crystal	space group	functional	color coordinate L*
LaScCd intermetallic	P4/nmm	ML-r2SCAN	81.0